In the case of Br₆K₃Sc, the room-temperature ML-estimated band gap is 4.17 electron volts.
In the case of FeOsTi, the room-temperature ML-estimated elastic constant C44 is 100 GPa.
In the case of Ag₂Ba₂CoO₂S₂, the room-temperature ML-estimated band gap is 1.70 electron volts.
In the case of ITb, the room-temperature ML-estimated formation energy is -1.32 eV per atom.